Neural-network predictions for real and hypothetical materials.

We ran ML-r2SCAN+U on monoclinic TlIrF4 in C2/c, monoclinic and found that its m_e* is 1.63 m₀.
When a (12-32)-oriented rhombohedral Sr4PdO6 surface in R-3c, rhombohedral is calculated with ML-DFT-r2SCAN, the E_surf is 1.23 J m-2.
When an interstitial hydrogen atom in orthorhombic P in Cmce, orthorhombic is calculated with ML-r2SCAN+rVV10 with HSE06 band edges (remark: further charges may be stable), the transition level ε(+/0) measured from the VBM is 0.19 eV.
We ran ML-r2SCANh on orthorhombic ZnCN2 in Cmc21, orthorhombic and found that its estimated E_gap is 4.14 eV.
We ran ML-DFT-r2SCAN on Sc4Pd3Cu in P4/mmm and found that its estimated E_gap is 0.00 eV.
When tetragonal SiSnGeIrRu2 in P-4m2, tetragonal is calculated with ML-DFT-r2SCAN, the E_form is -0.33 eV/atom.
We ran ML-DFT-r2SCAN on an isolated N solute atom in β-Tl and found that its solution energy E_sol (elemental solute reference) is 2.41 eV.
When GaAs0.125Sb0.875/In0.5Ga0.5As0.4375Sb0.5625 on GaSb(001) is calculated with ML-HSE06 + spin-orbit coupling (remark: this method failed a lab check), the valence band discontinuity ΔE_v (positive if higher in GaAs0.125Sb0.875) is 0.16 eV.